Machine-learning estimates, not calculations

When a nitrogen atom at an interstitial site beside lutetium on the hafnium site in m-HfO2 is calculated with surrogate HSE06 (remark: shallow levels aren't counted), the -2/-4 charge-state transition energy above the VBM is 3.92 eV.